Approximate values from a learned model for known or invented materials (not first-principles results):

Calculations on YNiF5 (space group C2/c) with ML-r2SCAN meta-GGA yield a mh* along c of 8 m0. Calculations on a substitutional aluminum impurity at the silicon site (Al_Si) in silicon disulfide (SiS2) (space group P21/c, No. 14) (in the growth that favours it most) with ML-r²SCAN with HSE06 band edges (remark: further charges may be stable) yield a formation energy in the +1 charge state with the Fermi level at the valence band maximum of 1.1 eV. Calculations on Hf5Pt3 (space group P4/mmm, No. 123) with ML-r2SCAN meta-GGA yield an elastic stiffness C66 of 62 GPa. With ML-r2SCAN meta-GGA, we obtain for Co2Gd3Ge6Ru (space group Pbam, No. 55) a volume of 18 Å³/atom. With ML-r²SCAN+rVV10, we obtain for CdLi2MgP2 (space group I-42d, No. 122) a highest zone-center longitudinal optical phonon frequency of 424 cm^-1. With ML-r2SCAN meta-GGA, we obtain for HfMo2N3 (space group P-3m1) a mass density of 11 g/cm3. With ML-r2SCAN meta-GGA, we obtain for Ga4Ge2N6W9 (space group R3, No. 146) a volume of 13 Å³/atom. Calculations on Ni4O9Ta2 (space group P4/m, No. 83) with ML-r2SCAN meta-GGA yield an E_form (SOC) of -2.0 eV per atom.